Approximate values from a learned model for materials that may not exist.

| Formula | Space group | Theory | Result |
|---|---|---|---|
| Zr3V4Fe2 | P3m1 | ML-r²SCAN | ωp 2.3 eV |
| Cu3SiIrAu3 | C2 | ML-r2SCAN, from the Fermi surface | ⟨ωp⟩ 4.6 eV |